According to ML-r2SCAN+rVV10, the (01-18) surface of LaInO2 (space group R-3m) has a surface energy of 0.53 J/m².
At the ML-DFT-r2SCAN level, the neutral oxygen vacancy in KLiBe3O4 (space group I4/m) (O-rich) shows a formation energy of 7.39 eV.
At the ML model of a dielectric-dependent hybrid + SOC level, β-(In0.125Ga0.875)2O3/β-Al0.75In0.5Ga0.75O3, strained to β-Al0.25Ga1.75O3 (010) (remark: this method failed a lab check) shows a hole barrier from the first layer into the second of -0.09 eV.
According to ML-DFT-PBEsol, LiTaTe3O12 (space group P1) has a shear modulus of 82 GPa.
According to ML-DFT-r2SCAN, melt-quenched amorphous (Y2O3)0.538(SiO2)0.277(TiO2)0.108(HfO2)0.077 (remark: a learned potential made the glass) has a static dielectric constant of 16.5.
At the ML-HSE06 + SOC level, AlN/InGaN (In content 12.5%), strained to InN (0001) (remark: this method failed a lab check) shows an electron barrier from the first layer into the second of -1.33 eV.
At the ML-DFT-HSE06 level, C20H12GeN2O4 (space group C2/c) shows a predicted band gap of 3.27 eV.
According to ML-DFT-r2SCAN, the Ca–Au exchange defect in Ca9Nb8B6Au2O34 (space group P21/m) (charge: 0) has an energy to exchange two nearby atoms of 2.50 eV.